# Learned estimates of DFT results for real and hypothetical materials

## Al2Ru3Si3 (P-1, #2), dysprosium atom occupying a ruthenium lattice site
ML-DD-RSH-CAM results
remark: further charges may be stable; 4f levels left out
transition level above valence band (0/-1): 0.17 eV

## CaWO4 (I41/a), interstitial H
ML-HSE06 results
remark: further charges may be stable
transition level above valence band (0/-1): 4.70 eV

## orthorhombic AIS, tin atom occupying an indium lattice site
ML-HSE06 results
remark: further charges may be stable
transition level above valence band (0/-1): 1.65 eV

## GeC (germanium carbide) (P63mc, #186), boron atom occupying a carbon lattice site
ML-r2SCAN results
remark: further charges may be stable
transition level above valence band (0/-1): 0.55 eV

## ZnP2S6 (C2/c, #15), copper atom occupying a zinc lattice site
ML-DD-RSH-CAM results
remark: further charges may be stable
transition level above valence band (0/-1): 1.67 eV

## MgHfO3 (magnesium hafnate) (R3c, #161), hydrogen interstitial
ML-HSE06 results
remark: further charges may be stable
transition level above valence band (0/-1): 4.69 eV

## Mg12Y3K3C6Se12S10 (Fdd2, #43), iron atom occupying a potassium lattice site
ML-HSE06 results
remark: further charges may be stable
transition level above valence band (0/-1): 2.76 eV

## Zn2MgTeSe2 (Cmc21, #36), technetium atom occupying a zinc lattice site
ML-r2SCAN+rVV10 with HSE06 band edges results
remark: further charges may be stable
transition level above valence band (0/-1): 2.35 eV

## Hf2MgO5 (Cmcm, #63), boron atom occupying an oxygen lattice site
ML-HSE06 results
remark: further charges may be stable
transition level above valence band (0/-1): 3.86 eV

## SnZnBaSe4 (Pnnm, #58), barium vacancy defect
ML-HSE06 results
remark: further charges may be stable
transition level above valence band (0/-1): 0.67 eV

## Cs2C2O4 (caesium oxalate) (P21/c, #14), chlorine atom occupying an oxygen lattice site
ML-r2SCAN with HSE06 band edges results
remark: further charges may be stable
transition level above valence band (0/-1): 3.66 eV

## SrBaO2 (Cmcm, #63), rubidium atom occupying a strontium lattice site
ML-HSE06 results
remark: further charges may be stable
transition level above valence band (0/-1): 0.40 eV